Surrogate-model predictions

At the ML-predicted HSE06 level, Fe on In's site next to Zn on In's site in bixbyite In2O3 (Ia-3) (remark: shallow levels aren't counted) shows a (0/−) charge transition level above the VBM of 1.21 eV.
According to ML-estimated HSE06, Ag on Ti's site next to Mg on Ti's site in rutile TiO2 (P42/mnm) (remark: shallow levels aren't counted) has a (0/−) charge transition level above the VBM of 0.55 eV.